# Estimates from a network trained on simulations for materials that may not exist

Au2Se3O10 (Cmc2_1), C incorporated on the O sublattice (C_{O}) | an ML model of the study of a defect (r2SCAN+rVV10, against HSE06's band edges) (remark: further charges may be stable) | energy of formation of the defect with the Fermi energy at the gap centre, in the growth limit that favours it 4.76 eV
TlAgSc2Te4 (Cmcm), interstitial H, in the growth that favours it most | ML-r2SCAN with HSE06 band edges (remark: further charges may be stable) | energy of defect formation with the Fermi level at the gap centre 1.71 eV
ordered CdTe0.25Se0.75 (Pmm2), Br incorporated on the Te sublattice (Br_{Te}) | an ML model of the study of a defect (r2SCAN+rVV10, against HSE06's band edges, with one trapped carrier's self-interaction removed) (remark: further charges may be stable) | energy of formation of the defect with the Fermi energy at the gap centre, in the growth limit that favours it -0.22 eV
GaBi25O39 (P1), F incorporated on the O sublattice (F_{O}), in the growth that favours it most | ML-r2SCAN with HSE06 band edges (remark: further charges may be stable) | energy of defect formation with the Fermi level at the gap centre -0.34 eV
silver orthothiophosphate (Ag3PS4) (Pmn2_1), H interstitial defect (H_{i}), in the growth that favours it most | ML-r2SCAN with HSE06 band edges (remark: further charges may be stable) | energy of defect formation with the Fermi level at the gap centre 1.55 eV
Ga2InSb3 (Cc), Cr incorporated on the In sublattice (Cr_{In}), in the growth that favours it most | ML-r2SCAN+rVV10 with HSE06 band edges (remark: further charges may be stable) | energy of defect formation with the Fermi level at the gap centre 1.38 eV
InCsSi7Te12 (P1), Te vacancy (V_{Te}), in the growth that favours it most | ML-r2SCAN+rVV10 with HSE06 band edges (remark: further charges may be stable) | energy of defect formation with the Fermi level at the gap centre 1.48 eV
CdZn3Te4 (P-43m), Li on Zn's site, in the growth that favours it most | ML-r2SCAN+rVV10 with HSE06 band edges (remark: further charges may be stable) | energy of defect formation with the Fermi level at the gap centre -0.12 eV
Mo2ZnO7 (P2_1), In incorporated on the Zn sublattice (In_{Zn}) | an ML model of the study of a defect (r2SCAN, against HSE06's band edges) (remark: further charges may be stable) | energy of formation of the defect with the Fermi energy at the gap centre, in the growth limit that favours it -0.06 eV
GaInCuPSe2 (C2/c), P-on-Cu antisite defect (P_{Cu}), in the growth that favours it most | ML-r2SCAN with HSE06 band edges (remark: further charges may be stable) | energy of defect formation with the Fermi level at the gap centre 2.03 eV
Ga4LaNaS8 (Fddd), Eu incorporated on the Na sublattice (Eu_{Na}), in the growth that favours it most | ML-r2SCAN with HSE06 band edges (remark: further charges may be stable) | energy of defect formation with the Fermi level at the gap centre -0.11 eV
aluminium monotelluride (AlTe) (P-6m2), Sb incorporated on the Te sublattice (Sb_{Te}), in the growth that favours it most | ML-r2SCAN+rVV10 with HSE06 band edges (remark: further charges may be stable) | energy of defect formation with the Fermi level at the gap centre 0.50 eV
sinoite (disilicon dinitride oxide), Ti incorporated on the O sublattice (Ti_{O}), in the growth that favours it most | ML-r2SCAN with HSE06 band edges (remark: further charges may be stable) | energy of defect formation with the Fermi level at the gap centre 3.90 eV
MgCu2GeTe4 (I-42m), Al incorporated on the Mg sublattice (Al_{Mg}), in the growth that favours it most | ML-r2SCAN+rVV10 with HSE06 band edges (remark: further charges may be stable) | energy of defect formation with the Fermi level at the gap centre 0.38 eV
LaOS (Cmce), F incorporated on the O sublattice (F_{O}), in the growth that favours it most | ML-r2SCAN with HSE06 band edges (remark: further charges may be stable) | energy of defect formation with the Fermi level at the gap centre 0.98 eV
elemental boron (B) (Pnnm), substitutional Mn atom (Mn_{B}), in the growth that favours it most | ML-r2SCAN with HSE06 band edges (remark: further charges may be stable) | energy of defect formation with the Fermi level at the gap centre 2.90 eV
ordered MgSe0.8S0.2 (R-3m), Mg-on-S antisite defect (Mg_{S}), in the growth that favours it most | ML-r2SCAN with HSE06 band edges (remark: further charges may be stable) | energy of defect formation with the Fermi level at the gap centre 0.99 eV
CdMn3Te4 (P-4m2), Cd-on-Mn antisite defect (Cd_{Mn}), in the growth that favours it most | ML-r2SCAN+rVV10 with HSE06 band edges (remark: further charges may be stable) | energy of defect formation with the Fermi level at the gap centre 0.03 eV
wurtzite-stannite CdCu2SiSe4, F interstitial defect (F_{i}) | an ML model of the study of a defect (r2SCAN, against HSE06's band edges) (remark: further charges may be stable) | energy of formation of the defect with the Fermi energy at the gap centre, in the growth limit that favours it 1.40 eV
potassium trifluoromagnesate (KMgF3) (Pm-3m), Sc incorporated on the Mg sublattice (Sc_{Mg}), in the growth that favours it most | ML-r2SCAN with HSE06 band edges (remark: further charges may be stable) | energy of defect formation with the Fermi level at the gap centre -1.97 eV
LiSeH (Ama2), Se vacancy, in the growth that favours it most | ML-r2SCAN with HSE06 band edges (remark: further charges may be stable) | energy of defect formation with the Fermi level at the gap centre 2.05 eV
ordered Mg0.5Zn0.5S (Pmc2_1), H interstitial defect (H_{i}), in the growth that favours it most | ML-r2SCAN with HSE06 band edges (remark: further charges may be stable) | energy of defect formation with the Fermi level at the gap centre 1.85 eV
ordered Mg0.5Cd0.5GeLi2 (I-4), H interstitial defect (H_{i}) | an ML model of the study of a defect (r2SCAN+rVV10, against HSE06's band edges) (remark: further charges may be stable) | energy of formation of the defect with the Fermi energy at the gap centre, in the growth limit that favours it 1.44 eV
ordered In0.25Ga0.75N (Cm), Cr incorporated on the Ga sublattice (Cr_{Ga}) | an ML model of the study of a defect (r2SCAN, against HSE06's band edges) (remark: further charges may be stable) | energy of formation of the defect with the Fermi energy at the gap centre, in the growth limit that favours it 0.50 eV
BaHf2O5 (C2/m), Mn on Hf's site, in the growth that favours it most | ML-r2SCAN with HSE06 band edges (remark: further charges may be stable) | energy of defect formation with the Fermi level at the gap centre 0.76 eV
CdAg2GeTe3Se (Cm), N interstitial defect (N_{i}) | an ML model of the study of a defect (r2SCAN+rVV10, against HSE06's band edges) (remark: further charges may be stable) | energy of formation of the defect with the Fermi energy at the gap centre, in the growth limit that favours it 3.44 eV
BaBeSi2As4 (I-4), N on As's site | an ML model of the study of a defect (r2SCAN+rVV10, against HSE06's band edges) (remark: further charges may be stable) | energy of formation of the defect with the Fermi energy at the gap centre, in the growth limit that favours it 2.05 eV
CaY2HfSe6 (C2), interstitial Ca, in the growth that favours it most | ML-r2SCAN with HSE06 band edges (remark: further charges may be stable) | energy of defect formation with the Fermi level at the gap centre -0.72 eV
lanthanum copper oxysulfide (LaCuOS) (P4/nmm), La-on-Cu antisite defect (La_{Cu}), in the growth that favours it most | ML-r2SCAN with HSE06 band edges (remark: further charges may be stable) | energy of defect formation with the Fermi level at the gap centre 5.66 eV
ZnK4As2 (R-3m), Bi interstitial defect (Bi_{i}), in the growth that favours it most | ML-r2SCAN+rVV10 with HSE06 band edges (remark: further charges may be stable) | energy of defect formation with the Fermi level at the gap centre 1.60 eV
Ag2Ba2SeSF2 (P4/nmm), O incorporated on the F sublattice (O_{F}) | an ML model of the study of a defect (r2SCAN+rVV10, against HSE06's band edges) (remark: further charges may be stable) | energy of formation of the defect with the Fermi energy at the gap centre, in the growth limit that favours it 0.53 eV
Ca6K2Si4Se15 (P2/c), B interstitial defect (B_{i}), in the growth that favours it most | ML-r2SCAN with HSE06 band edges (remark: further charges may be stable) | energy of defect formation with the Fermi level at the gap centre 2.71 eV